Surrogate-model predictions for known or invented materials (not simulated directly).

Crystal  Symmetry  Case  Method  Remark  Result
CuZn(110) on top of SnO2(100) (rutile structure)  -  -  ML-r²SCAN+rVV10 with HSE06 band edges  -  Φ_Bn -0.40 eV
Zr  #194  isolated Co impurity  ML-r2SCAN  -  enthalpy of solution from the pure element 1.00 eV
single-layer SnS supported on RhTe2  -  -  ML-r²SCAN+rVV10  -  ideal work of separation (unrelaxed) 0.40 J/m^2
As2CsRbSi  #72  -  ML-r²SCAN and r²SCAN+rVV10  -  electronic contribution to the dielectric constant 5.52
MnO8Pb2Sb(010) surface  #12  -  ML-r2SCAN  -  E_surf 0.80 J/m^2
Ag2Al5Cu2GaO12  #134  -  ML-HSE06  -  electronic contribution to the dielectric constant 3.74
ordered Cs0.5K0.5Cl3  #10  -  ML-r²SCAN+rVV10  -  estimated E_g 2.64 eV
Pd6SnZn6Zr6  #160  -  ML-r2SCAN  -  ω_p 2.15 eV
single-layer WSe2 supported on ZrSiS  -  -  ML-r²SCAN+rVV10 with HSE06 band edges  this method failed a lab check  Φ_Bn 1.35 eV
Hf3N4  Pnma  Sc on Hf's site  ML-HSE06  further charges may be stable  transition level ε(0/−1) measured from the VBM 0.00 eV
amorphous Ge0.33As0.18Se0.49  -  -  ML-r²SCAN+rVV10  a learned potential made the glass  density (d) 4.53 g/cc
Ga3Pd2Rh  #123  -  ML-r2SCAN  -  ω_p 6.10 eV
Co2NiB  I-4  (110) surface  an ML model of the study of adsorption in HSE06+D4 (starting from r²SCAN's structures)  -  ΔE_ads of N (HSE06-D4) -0.62 eV
O7Sr2Ta2  #3  -  ML-r2SCAN  -  electronic contribution to the dielectric constant 4.16
C  #194  isolated P impurity  ML-r²SCAN+rVV10  -  enthalpy of solution from the pure element 4.99 eV
As2Nb2O12PTa  #217  -  ML-r2SCAN  -  hole eff. mass 3.8 m_0